Crystal; Method; Remark; Formation energy [eV/atom]
amorphous Sn81Mg11Si8 oxide; ML-r2SCAN+rVV10; a learned potential made the glass; -1.92
amorphous silicon-arsenic-antimony-tellurium (52 at.% Si, 23 at.% As, 15 at.% Sb and 10 at.% Te); ML-r2SCAN+rVV10; a learned potential made the glass; 0.10
amorphous iron-cobalt-boron (68 at.% Fe, 20 at.% Co and 12 at.% B); ML-DFT-r2SCAN; a learned potential made the glass; 0.05
amorphous Na85Sb11Ge4 oxide; ML-r2SCAN+rVV10; a learned potential made the glass; -1.82
amorphous Nb48B42Al10 oxide; ML-r2SCAN+rVV10; a learned potential made the glass; -2.73
amorphous Ta-Sr-Hf-O (cation ratio Ta:Sr:Hf = 49:29:22); ML-r2SCAN+rVV10; a learned potential made the glass; -3.31
amorphous Ge17Ag21Te62; ML-r2SCAN+rVV10; a learned potential made the glass; 0.05
amorphous Bi-Te-Nb-O (cation ratio Bi:Te:Nb = 45:35:20); ML-r2SCAN+rVV10; a learned potential made the glass; -1.65
amorphous Si₀.₂₅₆B₀.₂₄₄N₀.₅:H (18 at.% H, mass density 2.616 g cm⁻³); ML-r2SCAN+rVV10; a learned potential made the glass; -0.76
amorphous Si₁₉.₅Ca₁₄.₆B₅.₈Sr₄.₄O₃₄N₂₁.₇; ML-r2SCAN+rVV10; a learned potential made the glass; -2.38
amorphous silver-phosphorus-tellurium-selenium (13 at.% Ag, 13 at.% P, 70 at.% Te and 4 at.% Se); ML-r2SCAN+rVV10; a learned potential made the glass; 0.12
amorphous Lu-Ta-W-O (cation ratio Lu:Ta:W = 47:30:23); ML-r2SCAN+rVV10; a learned potential made the glass; -3.14
amorphous Hf68Ni32 oxynitride with 41% N; ML-r2SCAN+rVV10; a learned potential made the glass; -2.44
amorphous silicon-selenium-sulfur (42 at.% Si, 37 at.% Se and 21 at.% S); ML-r2SCAN+rVV10; a learned potential made the glass; -0.37
amorphous Zr89S11 oxide; ML-r2SCAN+rVV10; a learned potential made the glass; -3.49
amorphous lanthanum-germanium-boron (23 at.% La, 69 at.% Ge and 8 at.% B); ML-DFT-r2SCAN; a learned potential made the glass; -0.29
amorphous Fe54B29Mo17; ML-DFT-r2SCAN; a learned potential made the glass; 0.02
amorphous Si-Ge-Nb-O (cation ratio Si:Ge:Nb = 63:30:7); ML-r2SCAN+rVV10; a learned potential made the glass; -2.59
amorphous P-La-O (cation ratio P:La = 67:33); ML-r2SCAN+rVV10; a learned potential made the glass; -2.90
amorphous Zr70Si25Y5 oxynitride with 20% N; ML-r2SCAN+rVV10; a learned potential made the glass; -3.07
amorphous Si-Zr-B-La-O (cation ratio Si:Zr:B:La = 57:26:13:4); ML-r2SCAN+rVV10; a learned potential made the glass; -3.10
amorphous Ta-Y-Si-O (cation ratio Ta:Y:Si = 53:29:18); ML-r2SCAN+rVV10; a learned potential made the glass; -3.26
amorphous La₄₅.₁O₂₉.₇N₂₅.₃; ML-r2SCAN+rVV10; a learned potential made the glass; -2.50
amorphous nickel-tungsten-zirconium (52 at.% Ni, 33 at.% W and 15 at.% Zr); ML-DFT-r2SCAN; a learned potential made the glass; 0.04
amorphous silicon-tellurium-sulfur (36 at.% Si, 45 at.% Te and 19 at.% S); ML-r2SCAN+rVV10; a learned potential made the glass; -0.14
amorphous Zr-Hf-Ta-In-O (cation ratio Zr:Hf:Ta:In = 37:35:15:13); ML-r2SCAN+rVV10; a learned potential made the glass; -3.39
amorphous germanium-silicon-tellurium-selenium (19 at.% Ge, 19 at.% Si, 11 at.% Te and 51 at.% Se); ML-r2SCAN+rVV10; a learned potential made the glass; -0.24
amorphous La₂₁.₅Al₁₂.₆Hf₈O₃₉.₄N₁₈.₅; ML-r2SCAN+rVV10; a learned potential made the glass; -2.89
amorphous germanium-silicon-tellurium-sulfur (8 at.% Ge, 11 at.% Si, 64 at.% Te and 17 at.% S); ML-r2SCAN+rVV10; a learned potential made the glass; -0.06
amorphous W₁₈.₉Hf₁₀.₁Si₃.₆O₃₃.₇N₃₃.₇; ML-r2SCAN+rVV10; a learned potential made the glass; -1.84
amorphous Si₂₉.₇Al₁₁O₂₆.₁N₃₃.₂; ML-r2SCAN+rVV10; a learned potential made the glass; -1.89
amorphous Ta63Al20Ca17 oxide; ML-r2SCAN+rVV10; a learned potential made the glass; -3.14